Estimated by a model fitted to DFT

| Compound | Method | Remark | W_sep [J/m2] |
|---|---|---|---|
| Ti6O(0001) [P-31c] grown on PtAs2(100) [Pa-3] | ML-r²SCAN+rVV10 | this method failed a lab check: work of separation | 3.7 |
| RuB2(001) [Pmmn] grown on CoAl(100) [Pm-3m] | ML-r²SCAN+rVV10 | - | 5.46 |
| La2Hf2O7(110) [Fd-3m] grown on Ba2CaWO6(112) [I4/m] | ML-r²SCAN+rVV10 | - | 1 |
| InTaO4(010) [P2/c] grown on NiSi3P4(102) [I-42m] | ML-r²SCAN+rVV10 | - | 1.36 |
| NdGa2(10-11) [P6/mmm] grown on Dy(10-10) [P63/mmc] | ML-r²SCAN+rVV10 | - | 2.25 |
| LiI(100) [Fm-3m] grown on AlN(10-10) [P63mc] | ML-r²SCAN+rVV10 | - | 0.76 |
| Pm-3n Cr3Si(110) on I41/amd YPO4(100) | ML-r²SCAN+rVV10 | this method failed a lab check: work of separation | 1.75 |
| Co2FeAl(100) [Fm-3m] grown on TaIr3(111) [Pm-3m] | ML-r²SCAN+rVV10 | - | 4.7 |
| Co2Al9(001) [P21/c] grown on RbN3(001) [I4/mcm] | ML-r²SCAN+rVV10 | this method failed a lab check: work of separation | 0.92 |
| ZrGe2(010) [Cmcm] grown on LaCuO3(11-20) [R-3c] | ML-r²SCAN+rVV10 | - | 4.42 |
| HfS3(001) [P21/m] grown on GdTaO4(001) [P2/c] | ML-r²SCAN+rVV10 | - | 0.31 |
| Ti3O(0001) [P-31c] grown on NbB2(0001) [P6/mmm] | ML-r²SCAN+rVV10 | - | 8.08 |
| Ca3WO6(001) [P21/c] grown on PdSe2(001) [Pbca] | ML-r²SCAN+rVV10 | - | 0.62 |
| GaAsO4(0001) [P3121] grown on Ag2SO4(001) [Fddd] | ML-r²SCAN+rVV10 | - | 1.16 |
| PtIn2(111) [Fm-3m] grown on Ag3Sn(100) [Pmmn] | ML-r²SCAN+rVV10 | - | 1.43 |
| V3B2(201) [P4/mbm] grown on Cu3TaSe4(110) [P-43m] | ML-r²SCAN+rVV10 | this method failed a lab check: work of separation | 2.06 |
| R-3 ZnTiO3(10-14) on Cmcm NaAlF4(010) | ML-r²SCAN+rVV10 | - | 0.55 |
| P4/mmm FePt(001) on Pm-3m YAg(100) | ML-r²SCAN+rVV10 | - | 3.73 |
| InAs(110) [F-43m] grown on CuInSe2(101) [I-42d] | ML-r²SCAN+rVV10 | - | 0.65 |
| SrCaSi(100) [Pnma] grown on SrSi6N8(100) [Imm2] | ML-r²SCAN+rVV10 | - | 2.04 |
| Fm-3m Ca(110) on Cmcm Ca3VN3(001) | ML-r²SCAN+rVV10 | this method failed a lab check: work of separation | 1.15 |
| Zr2InN(10-10) [P63/mmc] grown on Pd20Te7(11-20) [R-3] | ML-r²SCAN+rVV10 | - | 2.4 |
| NdS(100) [Fm-3m] grown on Al(111) [Fm-3m] | ML-r²SCAN+rVV10 | - | 1.25 |
| Zr(10-10) [P63/mmc] grown on RuO2(101) [P42/mnm] | ML-r²SCAN+rVV10 | - | 6.45 |
| Pm-3m HoRh(100) on P41212 Ti5Si4(101) | ML-r²SCAN+rVV10 | - | 4.23 |
| Ti(0001) on Nb2C(01−11) (anti-CdI2 structure) | ML-r²SCAN+rVV10 | this method has passed no lab check, and failed one on pairs that react | 4.32 |
| I4/mcm Nb5Si3(110) on Pm-3m YZn(111) | ML-r²SCAN+rVV10 | - | 3.16 |
| Au(001)/MoB(110) | ML-r²SCAN+rVV10 | this method has passed no lab check, and failed one on pairs that react | 2.65 |
| R-3m Pt2Te3(0001) on Fd-3m Fe3O4(111) | ML-r²SCAN+rVV10 | - | 0.75 |
| Mg(10-11) [P63/mmc] grown on Hf3Si2(110) [P4/mbm] | ML-r²SCAN+rVV10 | - | 2.61 |
| Cmcm CrB(010) on R-3m ScAlCO(10-11) | ML-r²SCAN+rVV10 | this method failed a lab check: work of separation | 2.76 |
| ScSi(001) [Cmcm] grown on MgNb2O6(100) [Pbcn] | ML-r²SCAN+rVV10 | this method failed a lab check: work of separation | 1.52 |